Machine-learning estimates, not calculations

crystal  theory  remark  interfacial work of separation [J m⁻²]
Pm-3m CoGa(110) on R-3m RbSmSe2(10-11)  surrogate r²SCAN+rVV10  this method failed a lab check: work of separation  0.69
V<sub>8</sub>N (110) covered by Hf (10-11)  surrogate r²SCAN+rVV10  -  4.13
Cs<sub>2</sub>TeBr<sub>6</sub> (111) covered by Pt (100)  surrogate r²SCAN+rVV10  this method failed a lab check: work of separation  0.71
hexagonal GaN (0001)A covered by SrTl (111)  surrogate r²SCAN+rVV10  this method failed a lab check: work of separation  2.46
cubic CuI (110) covered by KZnF<sub>3</sub> (100)  surrogate r²SCAN+rVV10  -  0.25
BaNb<sub>4</sub>O<sub>6</sub> (001) covered by CoAl (100)  surrogate r²SCAN+rVV10  -  2.53
Fm-3m Pt(111) on P4/nmm Bi2OS2(001)  surrogate r²SCAN+rVV10  this method failed a lab check: work of separation  1.39
KCuO<sub>2</sub> (010) covered by PtSb (10-10)  surrogate r²SCAN+rVV10  this method failed a lab check: work of separation  0.43
Ir (111)/wurtzite-structured BeO (11−20)  surrogate r²SCAN+rVV10  this method failed a lab check: a work of adhesion's change between two substrates  0.84
Nb<sub>3</sub>Ge (111) covered by Y<sub>2</sub>C (0001)  surrogate r²SCAN+rVV10  -  2.53
AuI (001) covered by RhSi (100)  surrogate r²SCAN+rVV10  this method failed a lab check: work of separation  0.49
As<sub>2</sub>O<sub>5</sub> (100) covered by BaO (100)  surrogate r²SCAN+rVV10  -  1.49